* SO2(OH)2 [Pbca, #61]: ML-r2SCAN+rVV10 formation energy per atom -1.2 eV atom⁻¹
* MgZr2O4 [R3m, #160]: ML-DFT-r2SCAN formation energy per atom -3.2 eV atom⁻¹
* NaAgThBr6 [P42nm, #102]: ML-r2SCAN+rVV10 formation energy per atom -1.6 eV atom⁻¹
* Au3In3Sn4 [Im-3m, #229]: ML-DFT-r2SCAN formation energy per atom 0.0 eV atom⁻¹